Estimates for ideal, clean interfaces

Crystal	Functional	Interfacial work of separation [J m⁻²]
I4/mmm Th2N2Te(102) with a Pbca ZnSb(100) overlayer	ML-predicted r2SCAN+rVV10	0.46